Surrogate-model predictions for real and hypothetical materials.

| Crystal | Space group | Case | Method | Defect formation enthalpy ΔH$_{f}$ [eV] |
|---|---|---|---|---|
| orthorhombic TiW$_{2}$Ge$_{6}$ | C222, #21 | neutral Ge vacancy defect (Vac$_\text{Ge}$), Ge-rich | ML-r²SCAN | 0.73 |